The numbers that follow are not calculations or measurements: all are machine-learned estimates of what the specified method would give. Some random noise has been added.

The defect-pair binding energy that ML-estimated HSE06 assigns to F at a site normally held by Si next to a single S interstitial in silicon (remark: all defects neutral) is 3.7 eV.
Question: For a single Ca atom replacing Ge and one B atom in place of a host Ge atom in adjacent positions in the SiGe, ordered as zinc blende (the real alloy is random) lattice (remark: all defects neutral), what is the pairwise binding energy in ML-estimated HSE06? Answer: about 0.64 eV.
Evaluating the pair binding energy (energy of the isolated neutral defects minus that of the neutral pair) for the H_i defect immediately neighbouring an interstitial H atom in SiGe (F-43m) with ML-estimated HSE06 gives about 2.27 eV.
For substitutional Mg on the Ge site and the Al_i defect on neighbouring sites in Ge, ML-estimated HSE06 gives the pair stabilization energy (energy saved by combining two neutral defects into a neutral complex) as 2.3 eV.
Estimated incremental binding energy (separate cluster and interstitial minus the combined complex, all neutral) for interstitial Mn bound to the vacancy-dopant cluster B2V in Ge (Fd-3m) (ML-estimated HSE06): about 4.50 eV.
The ML-estimated HSE06 total cluster binding energy for a vacancy with one C and one Zn on neighbouring lattice sites in Ge (Fd-3m) (remark: all defects neutral) is about 1.03 eV.
The entry for the defect in Si made by adding one Al atom in an interstitial position to the vacancy-centred BiV cluster records the ML-estimated HSE06 attachment energy (one extra neutral interstitial joining a neutral cluster, positive if bound) as 4.90 eV.
According to ML-estimated HSE06, the capture energy (drop in energy on adding one neutral interstitial to the neutral cluster) for interstitial Hf held at a vacancy whose nearest neighbours include two Se in Si (Fd-3m) equals 2.6 eV.
If ML-estimated HSE06 is used for Ba substituting for Si and Mo on the Si sublattice side by side in silicon, the resulting neutral complex binding energy is 2.7 eV.
For a system consisting of Ge containing an extra Mn atom between lattice sites attached to a cluster of four Al substituted next to a vacancy (remark: all defects neutral), the ML-estimated HSE06 binding energy of the added interstitial is 2.89 eV.
According to ML-estimated HSE06, the interstitial trapping energy (energy before capture minus energy after, neutral charge states throughout) for an interstitial Pd atom added to a dopant-vacancy complex of composition Se2V in germanium equals about 2.2 eV.
The sequential binding energy (energy with which the preformed neutral cluster holds one further neutral interstitial) that ML-estimated HSE06 assigns to Ta at an interstitial site added to the Mg4V cluster in germanium is 2.78 eV.
At the ML-estimated HSE06 level, the total association energy (energy released when the vacancy and all dopants come together, all species neutral) for a single In2BeV defect in silicon is about 5.4 eV.
In the ML-estimated HSE06 description of Fe occupying one Si site and an interstitial Fe atom in adjacent positions in the SiGe lattice, the binding energy (cost of moving the two defects far apart, all species neutral) is 1.6 eV.
